Properties predicted by machine learning for known or invented materials

When an In0.3125Ga0.6875P/InP heterostructure grown on InP(001) is calculated with ML-HSE06 + SOC (remark: this method failed a lab check), the VBO (In0.3125Ga0.6875P relative to InP) is 0.28 eV.
When Ge/In0.1875Al0.8125As0.5625Sb0.4375 on GaAs(001) is calculated with ML-HSE06 + SOC (remark: this method failed a lab check), the VBO (Ge relative to In0.1875Al0.8125As0.5625Sb0.4375) is 0.35 eV.
We ran ML-HSE06 + SOC on an In0.4375Al0.5625As0.625P0.375/In0.25Ga0.75As0.5P0.5 heterostructure grown on GaAs(001) (remark: this method failed a lab check) and found that its VBO (In0.4375Al0.5625As0.625P0.375 relative to In0.25Ga0.75As0.5P0.5) is -0.17 eV.
When an In0.4375Ga0.5625As0.25P0.75/InAs0.125P0.875 heterostructure grown on InP(001) is calculated with ML-HSE06 + SOC (remark: this method failed a lab check), the VBO (In0.4375Ga0.5625As0.25P0.75 relative to InAs0.125P0.875) is 0.20 eV.
When an In0.6875Ga0.3125As0.1875P0.8125/Si0.65625Ge0.34375 heterostructure grown on Al0.5Ga0.5P(001) is calculated with ML-HSE06 + SOC (remark: this method failed a lab check), the VBO (In0.6875Ga0.3125As0.1875P0.8125 relative to Si0.65625Ge0.34375) is -0.14 eV.
We ran ML-HSE06 + SOC on a Si0.71875Ge0.28125/Ge heterostructure grown on Cd0.625Mg0.375S(110) (remark: this method failed a lab check) and found that its VBO (Si0.71875Ge0.28125 relative to Ge) is -0.43 eV.
When an In0.5625Al0.1875Ga0.25As/Al0.375Ga0.625Sb heterostructure grown on InP(110) is calculated with ML-HSE06 + SOC (remark: this method failed a lab check), the VBO (In0.5625Al0.1875Ga0.25As relative to Al0.375Ga0.625Sb) is -0.85 eV.
When a Ge/Si0.9375Sn0.0625 heterostructure grown on GaAs(110) is calculated with ML-HSE06 + SOC (remark: this method failed a lab check), the VBO (Ge relative to Si0.9375Sn0.0625) is 0.50 eV.
When an Al0.4375Ga0.5625Sb/In0.75Al0.25P heterostructure grown on In0.625Al0.375Sb(001) is calculated with ML-HSE06 + SOC (remark: this method failed a lab check), the VBO (Al0.4375Ga0.5625Sb relative to In0.75Al0.25P) is 0.49 eV.
We ran ML-HSE06 + SOC on In0.125Al0.125Ga0.75As0.375Sb0.625/CdS on InP(001) (remark: this method failed a lab check) and found that its VBO (In0.125Al0.125Ga0.75As0.375Sb0.625 relative to CdS) is 1.89 eV.
We ran ML-HSE06 + SOC on a Hg0.6875Zn0.3125Te/Hg0.5Cd0.5Te heterostructure grown on CdTe(001) (remark: this method failed a lab check) and found that its VBO (Hg0.6875Zn0.3125Te relative to Hg0.5Cd0.5Te) is 0.13 eV.
When Ge0.96875Sn0.03125/Si on Ge(110) is calculated with ML-HSE06 + SOC (remark: this method failed a lab check), the VBO (Ge0.96875Sn0.03125 relative to Si) is 0.65 eV.
When a MgSe/In0.75Al0.25As0.9375P0.0625 heterostructure grown on In0.8125Ga0.1875P(001) is calculated with ML-HSE06 + SOC (remark: this method failed a lab check), the VBO (MgSe relative to In0.75Al0.25As0.9375P0.0625) is -1.79 eV.
We ran ML-HSE06 + SOC on an In0.5625Al0.25Ga0.1875As/GaAs heterostructure grown on GaAs(001) (remark: this method failed a lab check) and found that its VBO (In0.5625Al0.25Ga0.1875As relative to GaAs) is 0.06 eV.
We ran ML-HSE06 + SOC on an InAs0.75Sb0.25/Al0.8125Ga0.1875Sb heterostructure grown on GaSb(110) (remark: this method failed a lab check) and found that its VBO (InAs0.75Sb0.25 relative to Al0.8125Ga0.1875Sb) is 0.00 eV.
When an AlP/Al0.25Ga0.75As0.875P0.125 heterostructure grown on Al0.5Ga0.5As(001) is calculated with ML-HSE06 + SOC (remark: this method failed a lab check), the VBO (AlP relative to Al0.25Ga0.75As0.875P0.125) is -0.72 eV.
We ran ML-HSE06 + SOC on an In0.1875Al0.625Ga0.1875Sb/Al0.0625Ga0.9375Sb heterostructure grown on InP(001) (remark: this method failed a lab check) and found that its VBO (In0.1875Al0.625Ga0.1875Sb relative to Al0.0625Ga0.9375Sb) is -0.18 eV.
We ran ML-HSE06 + SOC on an In0.25Al0.75As0.875Sb0.125/In0.9375Al0.0625P heterostructure grown on In0.75Al0.25As(001) (remark: this method failed a lab check) and found that its VBO (In0.25Al0.75As0.875Sb0.125 relative to In0.9375Al0.0625P) is 0.26 eV.
When In0.75Al0.25As0.5P0.5/Hg0.25Zn0.75S0.875Te0.125 on InP(001) is calculated with ML-HSE06 + SOC (remark: this method failed a lab check), the VBO (In0.75Al0.25As0.5P0.5 relative to Hg0.25Zn0.75S0.875Te0.125) is 0.25 eV.
When a GaAs/In0.3125Al0.6875As heterostructure grown on In0.9375Ga0.0625P(110) is calculated with ML-HSE06 + SOC (remark: this method failed a lab check), the VBO (GaAs relative to In0.3125Al0.6875As) is 0.43 eV.
We ran ML-HSE06 + SOC on In0.0625Al0.9375Sb/AlSb on MgSe(001) (remark: this method failed a lab check) and found that its VBO (In0.0625Al0.9375Sb relative to AlSb) is 0.06 eV.
We ran ML-HSE06 + SOC on a GaAs0.5625Sb0.4375/InAs0.75P0.25 heterostructure grown on InP(001) (remark: this method failed a lab check) and found that its VBO (GaAs0.5625Sb0.4375 relative to InAs0.75P0.25) is 0.33 eV.
When an In0.625Al0.375P/In0.125Al0.75Ga0.125As0.625Sb0.375 heterostructure grown on Si0.5Ge0.5(001) is calculated with ML-HSE06 + SOC (remark: this method failed a lab check), the VBO (In0.625Al0.375P relative to In0.125Al0.75Ga0.125As0.625Sb0.375) is -0.90 eV.
When CdS0.875Se0.125/In0.5625Al0.4375As on AlP0.375Sb0.625(001) is calculated with ML-HSE06 + SOC (remark: this method failed a lab check), the VBO (CdS0.875Se0.125 relative to In0.5625Al0.4375As) is -1.07 eV.